Machine-learning estimates for materials that may not exist (not calculations)

With ML-r2SCAN+D3, we obtain for a-Te-Si-Sb-S-Ga (24 at.% Si, 19 at.% Sb, 10 at.% S and 8 at.% Ga, balance Te) (remark: a learned potential made the glass) an estimated gap without tail states of 1.28 eV.